A fitted model's guesses for known or invented materials.

Ti3NiPd2 (#155)
functional: ML-r²SCAN
imaginary part of the interband dielectric function at 2 eV: 16.9

In2Co2Au (#20)
functional: ML-r²SCAN
imaginary part of the interband dielectric function at 2 eV: 24.0

Ba2Ni3Ge2 (Pmma)
functional: ML-r²SCAN
imaginary part of the interband dielectric function at 2 eV: 13.5

TiCrCd6Pt2Au6 (P21/m)
functional: ML-r²SCAN
imaginary part of the interband dielectric function at 2 eV: 21.5

Mg2PtIn8 (#123)
functional: ML-r²SCAN
imaginary part of the interband dielectric function at 2 eV: 20.0

La6Re9Ni3CN12 (#12)
functional: ML-r²SCAN
imaginary part of the interband dielectric function at 2 eV: 15.4

V2Mn2Ga (I4mm)
functional: ML-r²SCAN
imaginary part of the interband dielectric function at 2 eV: 22.8

Nb3Co5 (#65)
functional: ML-r²SCAN
imaginary part of the interband dielectric function at 2 eV: 28.0

Y2AlSn3Ir2Pt2 (P-43m)
functional: ML-r²SCAN
imaginary part of the interband dielectric function at 2 eV: 14.0

PdAuBi2 (P-3m1)
functional: ML-r²SCAN
imaginary part of the interband dielectric function at 2 eV: 20.3

CaMg5Cu2 (Immm)
functional: ML-r²SCAN
imaginary part of the interband dielectric function at 2 eV: 10.0

Sc3Zr3PdCr2 (#189)
functional: ML-r²SCAN
imaginary part of the interband dielectric function at 2 eV: 20.1

SrSc2Pd4Ga (R-3m)
functional: ML-r²SCAN
imaginary part of the interband dielectric function at 2 eV: 10.4

Cu3AlC (Imm2)
functional: ML-r²SCAN
imaginary part of the interband dielectric function at 2 eV: 13.1

Cu2SeS (R3m)
functional: ML-r2SCAN+rVV10
imaginary part of the interband dielectric function at 2 eV: 0.98

MnPtGa2 (P4/mmm)
functional: ML-r²SCAN
imaginary part of the interband dielectric function at 2 eV: 14.8

Ba4ScZn3Sn8Pt4 (#81)
functional: ML-r²SCAN
imaginary part of the interband dielectric function at 2 eV: 16.5

Te5Sb4 (#87)
functional: ML-r2SCAN+rVV10
imaginary part of the interband dielectric function at 2 eV: 25.3

Y6AuAl5 (#65)
functional: ML-r²SCAN
imaginary part of the interband dielectric function at 2 eV: 26.3

SrLaGa4 (C2/m)
functional: ML-r²SCAN
imaginary part of the interband dielectric function at 2 eV: 17.3

CrV3Rh4 (#123)
functional: ML-r²SCAN
imaginary part of the interband dielectric function at 2 eV: 38.4

BaCa2Mg9 (#166)
functional: ML-r²SCAN
imaginary part of the interband dielectric function at 2 eV: 10.6

Fe2Pd3GaSn4 (#115)
functional: ML-r²SCAN
imaginary part of the interband dielectric function at 2 eV: 23.0

Sr3Pd4Sn2Zn2 (I4/mcm)
functional: ML-r²SCAN
imaginary part of the interband dielectric function at 2 eV: 11.4

LaIn9Ga3Ru4 (#82)
functional: ML-r²SCAN
imaginary part of the interband dielectric function at 2 eV: 22.4

HfScV2Zn2Pd3Rh3 (#47)
functional: ML-r²SCAN
imaginary part of the interband dielectric function at 2 eV: 23.9

Sc6Ir5Ca (#71)
functional: ML-r²SCAN
imaginary part of the interband dielectric function at 2 eV: 12.2

K2GdIrO6 (Fm-3m)
functional: ML-r²SCAN
imaginary part of the interband dielectric function at 2 eV: 7.6

Ba7Ru (#225)
functional: ML-r²SCAN
imaginary part of the interband dielectric function at 2 eV: 10.8

Zr4GaCuB4C5 (#187)
functional: ML-r²SCAN
imaginary part of the interband dielectric function at 2 eV: 13.7

Ca2Pd3 (#64)
functional: ML-r²SCAN
imaginary part of the interband dielectric function at 2 eV: 13.5

Y6Ir2Fe (#71)
functional: ML-r²SCAN
imaginary part of the interband dielectric function at 2 eV: 20.4